A fitted model's guesses for materials that may not exist (not calculations):

With ML-HSE06+D3, we obtain for orthorhombic Hf2 Pb2 S7 Sr1 in Cmc21, no. 36 a predicted VBM–CBM gap of 1.87 eV.

With ML-HSE06, we obtain for cubic Co2 Li1 Te4 in Fd-3m, no. 227 a predicted VBM–CBM gap of 0.00 eV.